ML-GGA-PBEsol predicts that the (10-10) surface of Hf3AuB4 (P-6m2) has a surface energy per unit area of 2.53 J/m2. ML-r²SCAN+rVV10 predicts that the (0001) surface of CdZnMn2S6 (P-31c) has a surface energy per unit area of 0.33 J/m2. ML-GGA-PBEsol gives the (310) surface of Ta4Y (I4/m) a surface energy per unit area of 2.01 J/m2. ML-r²SCAN gives the (0 0 1) surface of SrNiGa6 (P4/mmm) a surface energy per unit area of 1.06 J/m2. ML-r²SCAN gives the (1 0 1) surface of Al3PtBe2 (I41md) a surface energy per unit area of 1.31 J/m2. ML-r²SCAN gives the (0 0 1) surface of VPt2 (Immm) a surface energy per unit area of 2.34 J/m2. ML-r²SCAN predicts that the (10-10) surface of CsHg2AlTe4 (P3121) has a surface energy per unit area of 0.15 J/m2. ML-r²SCAN+U+rVV10 gives the (111) surface of AgNi2GaF8 (Cmmm) a surface energy per unit area of 0.72 J/m2.